Calculated results with some random noise added

ZrO2 (space group P21/c), interstitial Al diffusion, monoclinic, charge +3
functional: approximate r2SCAN
migration energy (within the (1 0 0) plane): 2.31 eV

wurtzite AlN, Sc_Al-V_Al complex
functional: approximate HSE06
remark: Sc_Al–v_Al can rearrange into a lower defect; v_Al can rearrange into a lower defect
binding energy of the neutral pair: 0.21 eV

α-quartz SiO2, P_Si-O_i complex
functional: approximate HSE06
neutral binding energy: 3.45 eV

rutile TiO2, Al occupying one Ti site in the first coordination shell of F substituting for O
functional: approximate HSE06
remark: sensitive to the host's soft mode
+1/0 thermodynamic level below the CBM: 2.95 eV

4H-SiC, empty Si lattice site and S occupying one C site on neighbouring sites
functional: approximate HSE06
remark: S_C–v_Si can rearrange into a lower defect; v_Si can rearrange into a lower defect
charge-neutral pair binding energy: 5.71 eV

wurtzite GaN, As on N's site next to Ca on Ga's site
functional: approximate HSE06
remark: As_N–Ca_Ga(+4) can rearrange into a lower defect; As_N–Ca_Ga(+4) may not be converged; As_N–Ca_Ga can rearrange into a lower defect; the host may rearrange around As_N–Ca_Ga(+4)
binding energy (positive if they attract) (As_N(+1) + Ca_Ga(+1) + 2 h⁺ → As_N–Ca_Ga(+4)): 1.65 eV

InGaZnO4 (space group P2/m), Hf_In-Hf_In complex, an ordered alloy
functional: approximate HSE06
association energy for Hf_In(+1) + Hf_In(+1) → Hf_In–Hf_In(+2): 0.02 eV

Ni, vacancy-assisted Re on Ni sites (with V_Ni), fcc
functional: approximate r2SCAN
activation energy for migration (in all three dimensions): 1.82 eV

diamond cubic Si (space group Fd-3m), Zn_Si-Na_i pair
functional: approximate HSE06
energy of the 0/-1 transition above the valence band top: 0.56 eV

θ-Al2O3 (space group C2/m), Si atom occupying an Al site paired with an Al vacancy
functional: approximate HSE06
remark: the host may rearrange around Si_Al–v_Al(+1)
binding energy associated with Si_Al(+1) + v_Al(0) → Si_Al–v_Al(+1): -0.21 eV

monoclinic HfO2, nearest-neighbor pair of an extra, interstitial N atom and Si on the Hf site
functional: approximate HSE06
remark: N_i can rearrange into a lower defect
binding energy (positive if they attract) (Si_Hf(+1) + N_i(+3) + h⁺ → Si_Hf–N_i(+5)): 2.86 eV

zinc-blende ZnTe, As_Te-V_Te pair in charge state +1
functional: approximate HSE06
hopping barrier for long-range diffusion (in all three dimensions): 2.07 eV

beta-Ga2O3 (space group C2/m), one S atom in place of a host O atom in the first coordination shell of one Zr atom in place of a host Ga atom
functional: approximate HSE06
remark: S_O–Zr_Ga(+5) may not be converged; the host may rearrange around S_O–Zr_Ga(+5)
transition level above valence band (+5/+3): 0.83 eV

zinc-blende ZnS, Zn vacancy beside Ag replacing a Zn atom
functional: approximate HSE06
remark: Ag_Zn–v_Zn can rearrange into a lower defect
binding energy associated with Ag_Zn(-1) + v_Zn(0) → Ag_Zn–v_Zn(-1): 0.67 eV

In2O3 (space group Ia-3), S substituting O and migrating via a O vacancy in charge state +2, bixbyite
functional: approximate r2SCAN
hopping barrier for long-range diffusion (in all three dimensions): 2.01 eV

bulk 2H-MoS2, nearest-neighbour pair of Cl on the S sublattice and F on the S sublattice
functional: approximate HSE06
binding energy (positive if they attract) (Cl_S(0) + F_S(-1) → Cl_S–F_S(-1)): -0.05 eV